# Estimates from a network trained on simulations for real and hypothetical materials

Formula & Symmetry & Theory & Remark & Result \\
\hline
MnN2 & Pa-3, cubic & ML-r2SCAN meta-GGA & - & ρ(300 K) 48 μΩ cm \\
CuZn(110)/ML SnO & - & ML-r2SCAN+rVV10 with HSE06 band edges & this method failed a lab check & n-type SBH 1.44 eV \\
orthorhombic Pt2Ge3(100)/orthorhombic PtGe2(110) stack & - & ML-r2SCAN+rVV10 & this method failed a lab check & work of separation 2.16 J/m^2 \\
Rh(111)/ML WSSe (S side down) & - & ML-r2SCAN+rVV10 & - & unrelaxed W_sep 1.43 J/m^2 \\